According to ML-HSE, KScF3 (C2/m) has a high-frequency dielectric constant of 2.74.

At the ML-r²SCAN level, TaNbCa5Mg2 (C2/m) shows an estimated band gap of 0.00 eV.

At the ML-r²SCAN level, the Mo(As) alloy at 650 K shows a free energy change per solute atom on segregation from the bulk to grain boundaries of -1.22 eV.

At the ML-HSE06+SOC level, the InP/InxAl1−xAs (x = 0.5625) heterojunction, strained to In0.25Ga0.75As (001) (remark: this method failed a lab check) shows a band offset CBM(In0.5625Al0.4375As) − CBM(InP) of 0.17 eV.

According to ML-r2SCAN+rVV10 with HSE06 band edges, RbLuO2(0001) covered by CuAlTe2(110) has a band offset VBM(CuAlTe2) − VBM(RbLuO2) of -0.74 eV.

According to ML-r2SCAN with HSE06's shift, amorphous Ge14Sb31Se35S20 (at.%) (remark: a learned potential made the glass; this method failed a lab check) has an estimated Tauc band gap of 1.25 eV.

According to ML-r2SCAN+rVV10, amorphous Ge25Si22Se12S41 (at.%) (remark: a learned potential made the glass) has a mass density (ρ) of 2.94 g/cm³.

At the ML-r2SCAN+rVV10 level, amorphous Si42Ca21Sr20P17 oxynitride with 28% N (remark: a learned potential made the glass) shows a per-atom formation energy of -2.57 eV atom⁻¹.

At the ML-r2SCAN+rVV10 with HSE06 band edges level, Rh(100)/1L-SnS2 (remark: this method failed a lab check) shows a Schottky barrier height for electrons of 0.68 eV.

According to ML-HSE06+SOC, the InxAl1−xAs (x = 0.5625)/InxGa1−xP (x = 0.25) heterojunction, strained to GaAs0.625Sb0.375 (001) (remark: this method failed a lab check) has a band offset CBM(In0.25Ga0.75P) − CBM(In0.5625Al0.4375As) of 0.11 eV.

According to ML-HSEsol, Cd3MnTe4 (I-42m) has an estimated band gap of 1.94 eV.

According to ML-r²SCAN, Sr2CaO3 (101) (Pnma) (from the bulk band edges) has an IP of 3.59 eV.

According to ML-r2SCAN with HSE06's shift, amorphous Nb16As14Te35S35 (at.%) (remark: a learned potential made the glass; this method failed a lab check) has an estimated Tauc band gap of 0.95 eV.

At the ML-r2SCAN+rVV10 with HSE06 band edges level, Bi(01-12)/1L-SnS2 (remark: this method failed a lab check) shows a Schottky barrier height for electrons of 0.22 eV.

At the ML-r²SCAN level, Y4SbO4I (201) (C2/m) shows an E_surf of 0.70 J/m2.

At the ML-r2SCAN with HSE06 band edges level, Fe on Cu's site in Cu3GaAl2Se6 (C2) (in the growth that favours it most) (remark: further charges may be stable) shows an E_form (EF at midgap) of 0.53 eV.